Neural-network predictions for materials that may not exist:

## KAsClF3 in P-1, triclinic
ML-DFT-HSE06 results
estimated band gap: 5.9 eV

## TbDy2Pd in Pnma, orthorhombic
ML-DFT-r2SCAN results
remark: 4f levels left out
estimated band gap: 0.0 eV

## I4/mmm WSi2(001) on Fm-3m GeTe(100)
ML-r2SCAN+rVV10 with HSE06 band edges results
remark: this method failed a lab check
electron barrier: 0.4 eV

## ZnTe/In0.9375Ga0.0625As on GaSb(110)
ML-HSE06 + SOC results
remark: this method failed a lab check
electron barrier from the first layer into the second: -1.6 eV

## BaLaSn3 in Cmcm, (130) surface
ML-DFT-r2SCAN results
work function: 3.5 eV

## Y3AgSnSe7 in P63, hexagonal
ML-DFT-r2SCAN results
static dielectric constant: 17

## Tl4AgNp3O12 in Im-3m, cubic
ML-r2SCAN+U results
formation energy: -2.1 eV/atom

## GaAs (110) surface in F-43m, cubic, from the bulk band edges
ML-DFT-r2SCAN results
ionization energy: 5.1 eV

## Ba dissolved in Rh at 750 K
ML-DFT-r2SCAN results
free energy of segregation to grain boundaries: -2.1 eV

## Pa5Zn in C2/m, monoclinic
ML-DFT-r2SCAN results
bulk modulus: 97 GPa

## InGaAs (37.5% In)/In0.0625Al0.9375As0.4375P0.5625 heterojunction (substrate: InP(001))
ML-HSE06 + SOC results
remark: this method failed a lab check
electron barrier from the first layer into the second: 0.4 eV

## NaSbO3/AgTa0.75Sb0.25O3 heterojunction (substrate: CaHfO3(001))
an ML model of a dielectric-dependent hybrid + SOC results
remark: this method failed a lab check
electron barrier from the first layer into the second: 1.4 eV

## Rb2PbF4 (010) surface in Pbam, orthorhombic
ML-RPBE results
adsorption energy of N by RPBE: 3.2 eV

## Zn2YV3O11 (-211) surface in P-1, triclinic
ML-DFT-r2SCAN results
surface energy: 0.6 J/m2

## non-crystalline SiYCaOxNy (Si:Y:Ca = 77:18:5, O:N = 80:20)
ML-r2SCAN+rVV10 results
remark: a learned potential made the glass
formation energy: -2.7 eV/atom

## CaScMg30O32 in P4/mmm, tetragonal
ML-DFT-r2SCAN results
formation energy: -3.0 eV/atom

## CaSc2Si2 in P4/mbm, tetragonal
ML-DFT-HSE06 results
estimated band gap: 0.0 eV

## Fm-3m MgS(100) on P42/mnm TiO2(100)
ML-r2SCAN+rVV10 with HSE06 band edges results
valence offset (film less substrate): 1.9 eV

## a-HfSiO4 with a crystalline V3WN4 overlayer, with 7 O/nm² at the interface
ML-DFT-r2SCAN results
remark: a learned potential made the glass; this method failed a lab check
effective work function: 6.0 eV

## hexagonal NbN (10-10)/zinc-blende BN (100)
ML-r2SCAN+rVV10 results
remark: this method failed a lab check
work of separation: 2.7 J/m²

## Cu4Sc3 in P4/mmm
ML-DFT-r2SCAN results
bulk modulus: 101 GPa

## Li7Ni7Te7Ir3Rh in I-4m2, tetragonal
ML-DFT-r2SCAN results
formation energy: -0.4 eV/atom

## KLi7YMg19 in R3m
ML-DFT-r2SCAN results
estimated band gap: 0.0 eV

## H in W at 800 K
ML-DFT-r2SCAN results
free energy of segregation to grain boundaries: -1.4 eV